Estimates, from a fitted model

Columns: ML-estimated Knoop hardness [GPa]; ML-estimated highest Γ-point phonon frequency [cm⁻¹]; ML-estimated total thermal conductivity [W/(m K)]
Mn<sub>8</sub>RhS<sub>8</sub> is 2.44 330 2.3
Ag<sub>0.32</sub>Ir<sub>0.68</sub> is 2.42 210 50
PtSb<sub>0.57</sub>Bi<sub>1.269</sub>Ge<sub>0.081</sub> is 4.61 180 1.4
Ta4AlN3 is 7.4 620 15
GeC is 24.4 770 536
ZrBi3 (space group Pnma) is 1.54 160 8
Cu<sub>0.28</sub>Pd<sub>1.72</sub> is 1.15 230 75
LaGaSe<sub>3</sub> is 2.79 260 0.9
Ta<sub>1.04</sub>Fe<sub>2.96</sub> is 9.7 290 19
CoGa<sub>3</sub>C<sub>3</sub> is 10.3 910 6.7
HfYZr (space group No. 229) is 1.69 180 14
Mn<sub>2</sub>RhB<sub>2</sub> is 12.1 660 16
CuFe<sub>2</sub>Se<sub>3</sub> is 1.62 280 5.0
SnBH<sub>3</sub>O<sub>5</sub> is 3.43 3200 3.1
Co<sub>2</sub>SiPt is 6.5 340 17
BaSbSe is 2.05 200 1.0
Sn2Mn2Ce is 2.81 220 3.8
LuRh3C3 is 9.1 1000 13
Y<sub>3</sub>CuSiSe<sub>7</sub> is 4.34 420 0.9
MnPt<sub>2</sub>Se<sub>3</sub> is 2.18 240 3.1
CuF3Ni3 is 4.00 510 15
Ta0.64W0.36C is 16.4 630 30
NiTi2S4 is 4.71 380 2.2
NbMo<sub>4</sub>C<sub>5</sub> is 20.4 710 46